film of Ir (111) on Sr-ended SrSnO3 (010) by ML-r2SCAN+rVV10 (remark: this method failed a lab check) => reversible work per unit area to separate the interface into two free surfaces 0.94 J m-2
Au3Cu on InAs(001) by ML-r²SCAN => interface energy 0.56 J m-2
Sr2Zr2Se3O3 (Pnma, #62) by ML-optB86b-vdW => estimated energy band gap 1.54 eV
Gd(OLi)Se (P2_1/m, #11), neutral gadolinium vacancy, gadolinium chemical potential at its upper limit by ML-r²SCAN => E_form 10.39 eV
K3GaSe3 (P21/c), K migration by the vacancy mechanism, charge: 1, path: the easiest by ML-r2SCAN+rVV10 on a learned potential's paths => Em 0.34 eV
Ba2MnAlN3 (P1, #1) by ML-r²SCAN => hole effective mass 3.3 m_e
Ti8Si2Sb (Imma) by ML-r²SCAN => ρ(300 K) 129 uOhm cm
Ra3Cd2P7 (P-62m) by ML-r²SCAN => Tr(κL)/3 of the isotopically pure material at 300 K (BTE, r2SCAN functional) 1.73 W/(m K)